ThRh3(100) contact on CsF(110) | ML-r²SCAN+rVV10 with HSE06 band edges (remark: this method failed a lab check) | n-type Schottky barrier: 1.82 eV
Pd(111) contact on cubic La2O3(110) | ML-r²SCAN+rVV10 with HSE06 band edges (remark: this method failed a lab check) | n-type Schottky barrier: 2.59 eV